Calculated results with some random noise added

| Compound | Symmetry | System | Functional | Result |
|---|---|---|---|---|
| wurtzite BeO | P63mc | H_i migration, q=-1 | approximate r²SCAN | E_m in the (0 0 1) plane 1.79 eV |
| fluorite-type CaF2 | Fm-3m | Mg_i migration, q=+2 | approximate HSE06 | E_mig for 3D diffusion 2.29 eV |